Crystal; Symmetry; Method; Predicted band gap [eV]
SnNi2Po2Te; C2/m; ML-r²SCAN; 0.00
Re4BiO4; C2/m; ML-r2SCAN+rVV10; 0.00